Estimates only: a machine-learned model predicted what each named method would give, and no value below is a calculation or measurement. Some random noise has been added.

Entry for an extra Ti atom between lattice sites attached to a cluster of one Sn substituted next to a vacancy in silicon: ML-predicted HSE06 trapping energy (energy released when the neutral cluster binds one more neutral interstitial) = 2.36 eV.
For the binding energy (energy released when two neutral defects form a neutral pair) for the Sc interstitial next to an extra Co atom between lattice sites in SiGe (F-43m), the ML-predicted HSE06 value is 1.2 eV.
The predicted pair binding strength (energy by which the neutral pair lies below its separate neutral constituents) for the 1NN complex of an empty Si lattice site with substitutional Mg on the Si site in SiGe, ordered as zinc blende (the real alloy is random), using ML-predicted HSE06, is 2.0 eV.
[ML-predicted HSE06] The binding energy (neutral pair relative to its separate neutral parts, positive if bound) for a complex of a single O interstitial and interstitial C at nearest-neighbour separation in Ge (Fd-3m) is about 0.5 eV.
In this work, the stepwise interstitial binding energy for Si (Fd-3m) containing an extra O atom between lattice sites attached to a vacancy whose nearest neighbours include two In (remark: all defects neutral) at the ML-predicted HSE06 level is 1.8 eV.
Applied to the SnC3V cluster in germanium, ML-predicted HSE06 gives the total binding energy (fully separated minus clustered, neutral charge states throughout) as about 0.94 eV.
Property: defect-pair binding energy; system: the first-neighbour pair formed by the Sn-on-Si substitution and the Cu-on-Si substitution in silicon (remark: all defects neutral); ML-predicted HSE06 value: 0.0 eV.
If ML-predicted HSE06 is used for a single Li atom replacing Ge as a nearest neighbour of a substitutional As atom in germanium (remark: all defects neutral), the resulting binding energy is about 1.71 eV.
The predicted cumulative binding energy for a vacancy decorated with one Al and two Sb on adjacent substitutional sites in Ge (remark: all defects neutral), using ML-predicted HSE06, is 3.7 eV.
For a system consisting of substitutional Na on the Si site next to a single Fe atom replacing Si in SiGe (F-43m), the ML-predicted HSE06 binding energy (cost of moving the two defects far apart, all species neutral) is about 1.1 eV.
As for a vacancy with two Mg on neighbouring lattice sites in Ge, the overall cluster binding energy (all species neutral, positive when more stable than the fully separated parts) with ML-predicted HSE06 comes out at 2.91 eV.
